Machine-learning estimates, not calculations

We ran estimated r2SCAN+rVV10 on Pm-3m CuAu3(100) on I4/mcm Fe2B(101) and found that its work of separation is 3.27 J/m².

When Al-terminated 211 MAX-structured Ti₂AlN(0001) with a V(110) overlayer is calculated with estimated r2SCAN+rVV10 (remark: this method has passed no lab check, and failed one on pairs that react), the work of separation is 4 J/m².